Surrogate-model predictions

- wurtzite BeO in P63mc, Ta on Be's site next to a vacancy of O: estimated DFT-HSE06 (remark: shallow levels aren't counted) ε(−2/−3) − E$_v$ 8.04 eV
- monoclinic HfO2 in P21/c, I on O's site next to Lu on Hf's site: surrogate DFT-HSE06 (remark: shallow levels aren't counted) ε(+6/+4) − E$_v$ 0.46 eV
- cubic Y$_2$O$_3$, hydrogen–iron defect pair (H$_{\mathrm{i}}$–Fe$_{\mathrm{Y}}$): estimated DFT-HSE06 binding energy of the complex (positive if bound) for E$_F$ at the CBM -0.42 eV
- Al2O3 in R-3c, Co migration by the interstitial mechanism, corundum, charge +2: estimated DFT-r2SCAN migration barrier 3.2 eV
- bixbyite In2O3 in Ia-3, Lu on In's site next to Si on In's site: ML-DFT-HSE06 binding energy of the complex (positive if bound) for E$_F$ at midgap 0.16 eV
- 2H-AlN, manganese–sulfur defect pair (Mn$_{\mathrm{i}}$–S$_{\mathrm{N}}$): ML-predicted DFT-HSE06 binding energy of the complex (positive if bound) for neutral defects 0.63 eV
- 2H-WS$_2$ in #194, silicon–carbon defect pair (Si$_{\mathrm{W}}$–C$_{\mathrm{S}}$): estimated DFT-HSE06 binding energy of the complex (positive if bound) for neutral defects 0.51 eV
- CaF$_2$ in #225, carbon–tantalum defect pair (C$_{\mathrm{i}}$–Ta$_{\mathrm{Ca}}$): ML-predicted DFT-HSE06 (remark: shallow levels aren't counted) ε(+4/+3) − E$_v$ 2.88 eV
- cubic InP in #216, oxygen–gallium defect pair (O$_{\mathrm{P}}$–Ga$_{\mathrm{P}}$): surrogate DFT-HSE06 (remark: shallow levels aren't counted) ε(+2/+1) − E$_v$ 0.25 eV
- alpha-quartz SiO$_2$, beryllium–beryllium defect pair (Be$_{\mathrm{Si}}$–Be$_{\mathrm{Si}}$): estimated DFT-HSE06 binding energy of the complex (positive if bound) for E$_F$ at midgap -1.01 eV
- MgO in #225, strontium–indium defect pair (Sr$_{\mathrm{Mg}}$–In$_{\mathrm{Mg}}$): surrogate DFT-HSE06 (remark: shallow levels aren't counted) ε(0/−1) − E$_v$ 6.43 eV
- ZnGaInO$_4$ in #10, manganese–manganese defect pair (Mn$_{\mathrm{i}}$–Mn$_{\mathrm{Zn}}$), an ordered alloy: ML-estimated DFT-HSE06 binding energy of the complex (positive if bound) for Mn$_{\mathrm{Zn}}$[0] + Mn$_{\mathrm{i}}$[0] -> (Mn$_{\mathrm{Zn}}$-Mn$_{\mathrm{i}}$)[0] 0.6 eV
- zincblende GaP, vacancy–sodium defect pair (v$_{\mathrm{Ga}}$–Na$_{\mathrm{Ga}}$): estimated DFT-HSE06 binding energy of the complex (positive if bound) for neutral defects 1.71 eV
- bulk 2H-WSe$_2$, P$_{\mathrm{i}}$ migration, -1 charge state: surrogate DFT-HSE06 migration barrier 1.19 eV
- HfSiO4 in I41/amd, C on Si's site next to Ti on Si's site: ML-predicted DFT-HSE06 (remark: shallow levels aren't counted) ε(−3/−4) − E$_v$ 7.17 eV
- zincblende ZnTe, Hf$_{\mathrm{i}}$ migration, +1 charge state: ML-estimated DFT-r2SCAN migration barrier 1.68 eV